Output of a DFT surrogate for materials that may not exist (not calculations)

At the ML-r2SCAN+rVV10 with HSE06 band edges level, the AgAlO₂(112̄0)/PoO₂(111) heterojunction shows a valence band step from PoO₂ to AgAlO₂ of 0.80 eV. According to ML-r2SCAN, PbO₇ [P2₁/c] has an optical dielectric constant calculated with r2SCAN of 3.80. According to ML-r2SCAN+rVV10, quasi-harmonic to first order, Au3NbTe4 [P-3m1] has a r²SCAN orientation-averaged coefficient of linear thermal expansion at 300 K of 13.7 ppm/°C. According to an ML model of a learned potential, melt-quenched amorphous Al₀.₄₇Si₀.₃Ta₀.₂₃O₀.₉₉₉N₀.₅₈₇ has a specific mass of 4.41 g/cm^3. According to ML-r2SCAN+rVV10 with HSE06 band edges, P63/mmc V2AlC(10-10) on I4/mmm La2O2Te(101) (remark: this method failed a lab check) has an n-type Schottky barrier height of 1.51 eV. According to ML-r2SCAN+rVV10, amorphous Al56Si33Sr7Li4 oxide (remark: a learned potential made the glass) has a Young modulus of 97 GPa. At the ML model of a dielectric-dependent hybrid + SOC level, the La₀.₅Bi₀.₅Ga₀.₅In₀.₅O₃–KTaO₃ heterointerface, coherently strained to (001)-oriented PbHfO₃ (remark: this method failed a lab check) shows a valence band step from KTaO₃ to La₀.₅Bi₀.₅Ga₀.₅In₀.₅O₃ of 0.50 eV. At the ML-r2SCAN with HSE06 band edges level, P_Ti in Ru₃TiO₈ [P3₂21] (at the defect's most favorable μ limit) (remark: further charges may be stable) shows a ΔH_f (E_F = E_VBM + E_g/2) of 0.47 eV. At the ML-r2SCAN level, a (1 0 1) slab of Ti₈Te₄C₉O₃ [Pnma] shows a r2SCAN E_ad(CO) of -1.15 eV. At the ML-r2SCAN level, Hf₂TiSn₄SbS [Amm2] shows a K_0 of 92 GPa. At the ML-r2SCAN+rVV10 level, Ag₂InSbO₆ [Immm] shows a predicted energy gap of 0.10 eV. According to ML-r2SCAN+rVV10, bilayer Pd3Pb2Te2 (remark: this method failed a lab check) has a work of separation of 0.572 J m-2. At the ML-r2SCAN level, La₄Ir₃Cu [Pmm2] shows a plasma frequency of 3.49 eV. According to ML-r2SCAN, La2Pd5Au5 [Pmmm] has an electrical resistivity at 300 K of 22.4 uOhm cm. According to ML-r2SCAN, a (0 1 0) slab of PtNi₃Al [P2₁/c] has an E_surf of 2.11 J m-2. At the ML-r2SCAN+rVV10 with HSE06 band edges level, BaO(110) covered by Tl(0001) shows an n-type Schottky barrier height of 0.67 eV.